AuGaPd4 (#47) | ML-r2SCAN meta-GGA | universal anisotropy index A^U: 2.3
AlF24Sm3Tl4 (#119) | ML-r²SCAN+rVV10 | universal anisotropy index A^U: 2.3
ZrTiNb2Ge11 (R3m) | ML-r2SCAN meta-GGA | universal anisotropy index A^U: 0.20
CrCu47Sn16 (#8) | ML-r2SCAN meta-GGA | universal anisotropy index A^U: 0.25
InAl(BO3)2 (R-3) | ML-r2SCAN meta-GGA | universal anisotropy index A^U: 0.6
Cu2Sr4Zn3 (#12) | ML-r2SCAN meta-GGA | universal anisotropy index A^U: 0.8
RhScSn (#129) | ML-r2SCAN meta-GGA | universal anisotropy index A^U: 1.8
MgPt4Sn (#47) | ML-r2SCAN meta-GGA | universal anisotropy index A^U: 0.9
P3PdSc (#107) | ML-r2SCAN meta-GGA | universal anisotropy index A^U: 1.1
AsIrLaO6 (#149) | ML-r2SCAN meta-GGA | universal anisotropy index A^U: 0.8
S3Sc4Se3 (#143) | ML-r²SCAN+rVV10 | universal anisotropy index A^U: 0.3
Rh4Sc3Zr (#123) | ML-r2SCAN meta-GGA | universal anisotropy index A^U: 1.2